These calculated values have been blurred a little, so none is exact.

The approximate r²SCAN+rVV10 with HSE06 band edges prediction for the valence band offset of ZrNCl with respect to LaOBr of a LaOBr/ZrNCl heterobilayer (remark: this method failed a lab check: barrier for holes) is 0.46 eV.
For a Mg(OH)2/PbFI heterobilayer (remark: this method failed a lab check: barrier for holes), approximate r²SCAN+rVV10 with HSE06 band edges gives the valence band offset of PbFI with respect to Mg(OH)2 as -1.39 eV.
The valence band offset of MoSe2 with respect to WSTe for a WSTe/MoSe2 heterobilayer (remark: this method failed a lab check: barrier for holes), according to approximate r²SCAN+rVV10 with HSE06 band edges, is about -1.0 eV.
Evaluating the valence band offset of GaS with respect to MoSe2 for a MoSe2/GaS heterobilayer (remark: this method failed a lab check: barrier for holes) with approximate r²SCAN+rVV10 with HSE06 band edges gives about -1.6 eV.
The valence band offset of antimonene with respect to GaS that approximate r²SCAN+rVV10 with HSE06 band edges assigns to GaS on antimonene (remark: this method failed a lab check: barrier for holes) is about 1.96 eV.
The valence band offset of CdI2 with respect to CF that approximate r²SCAN+rVV10 with HSE06 band edges assigns to a CF/CdI2 heterobilayer (remark: this method failed a lab check: barrier for holes) is 2.6 eV.
If you need the valence band offset of GaS with respect to GeBi2Te4 for a GeBi2Te4/GaS heterobilayer (remark: this method failed a lab check: barrier for holes), approximate r²SCAN+rVV10 with HSE06 band edges gives about -0.75 eV.
The valence band offset of TiNBr with respect to BiOCl that approximate r²SCAN+rVV10 with HSE06 band edges assigns to a BiOCl/TiNBr heterobilayer (remark: this method failed a lab check: barrier for holes) is 1.30 eV.
If you need the valence band offset of Mo0.25W0.75Te2 with respect to PtSeS for a PtSeS/W0.75Mo0.25Te2 heterobilayer (remark: this method failed a lab check: barrier for holes), approximate r²SCAN+rVV10 with HSE06 band edges gives about 1.7 eV.
In the approximate r²SCAN+rVV10 with HSE06 band edges description of ZrSe2 on Mo0.75W0.25Te2 (remark: unreliable, as it has next to no gap; this method failed a lab check: barrier for holes), the valence band offset of Mo0.75W0.25Te2 with respect to ZrSe2 is about 1.54 eV.
Approximate r²SCAN+rVV10 with HSE06 band edges puts the valence band offset of WTeS with respect to HfSSe for HfSSe on WTeS (remark: this method failed a lab check: barrier for holes) at 0.4 eV.
This section concerns a ZrS3/PtTeSe heterobilayer (remark: this method failed a lab check: barrier for holes), whose valence band offset of PtTeSe with respect to ZrS3 in approximate r²SCAN+rVV10 with HSE06 band edges is about 1.05 eV.
We report the approximate r²SCAN+rVV10 with HSE06 band edges valence band offset of MoTe2 with respect to ZrSSe for a ZrSSe/MoTe2 heterobilayer (remark: unreliable, as it has next to no gap; this method failed a lab check: barrier for holes) as about 1.21 eV.
The approximate r²SCAN+rVV10 with HSE06 band edges number for the valence band offset of MoSi2N4 with respect to BiOI of a BiOI/MoSi2N4 heterobilayer (remark: this method failed a lab check: barrier for holes) is about 0.78 eV.
